# Machine-learning estimates for real and hypothetical materials (not simulated directly)

crystal & space group & theory & result \\
\hline
PbNa4O8 & No. 166 & ML-r²SCAN+U & average linear thermal expansion coefficient at room temperature 25.9 ×10⁻⁶ K⁻¹ \\
Tb4Ga3 & No. 220 & ML-r²SCAN, quasi-harmonic to first order & αV/3 at room temperature (r2SCAN) 12.6 ×10⁻⁶ K⁻¹ \\
Co5Ag21Sn14Ir3Pd21 & P4/mmm & ML-r²SCAN, quasi-harmonic to first order & αV/3 at room temperature (r2SCAN) 15.9 ×10⁻⁶ K⁻¹ \\
Ba2TaN3 & No. 15 & ML-r²SCAN, quasi-harmonic to first order & αV/3 at room temperature (r2SCAN) 10.3 ×10⁻⁶ K⁻¹ \\
MgTiN2 & No. 33 & ML-r²SCAN & average linear thermal expansion coefficient at room temperature 4.3 ×10⁻⁶ K⁻¹ \\
Pd2Bi3Te & C2/m & ML-r²SCAN & average linear thermal expansion coefficient at room temperature 13.8 ×10⁻⁶ K⁻¹ \\
AlSbO4 & P2/c & ML-r²SCAN, quasi-harmonic to first order & αV/3 at room temperature (r2SCAN) 4.9 ×10⁻⁶ K⁻¹ \\
titanium(III) nitride & No. 225 & ML-r²SCAN, quasi-harmonic to first order & αV/3 at room temperature (r2SCAN) 6.9 ×10⁻⁶ K⁻¹ \\
Ca2Hf3Ta14C12 & No. 1 & ML-r²SCAN, quasi-harmonic to first order & αV/3 at room temperature (r2SCAN) 4.9 ×10⁻⁶ K⁻¹ \\
Tb4MgGa6Al6 & No. 229 & ML-r²SCAN, quasi-harmonic to first order & αV/3 at room temperature (r2SCAN) 15.2 ×10⁻⁶ K⁻¹ \\
C14H17N3O4 & P-1 & ML-r²SCAN, quasi-harmonic to first order & αV/3 at room temperature (r2SCAN) 21.7 ×10⁻⁶ K⁻¹ \\
Ba2ZrTeO6 & No. 123 & ML-r²SCAN, quasi-harmonic to first order & αV/3 at room temperature (r2SCAN) 10.6 ×10⁻⁶ K⁻¹ \\
Fe4Ge3 & No. 139 & ML-r²SCAN, quasi-harmonic to first order & αV/3 at room temperature (r2SCAN) 14.3 ×10⁻⁶ K⁻¹ \\
ZnGeSiO5 & R3m & ML-r²SCAN, quasi-harmonic to first order & αV/3 at room temperature (r2SCAN) 4.2 ×10⁻⁶ K⁻¹ \\
Sr2CdZn3 & Cm & ML-r²SCAN & average linear thermal expansion coefficient at room temperature 20.9 ×10⁻⁶ K⁻¹ \\
Cu2ZnSnS4 & I-42m & ML-r²SCAN & average linear thermal expansion coefficient at room temperature 9.7 ×10⁻⁶ K⁻¹ \\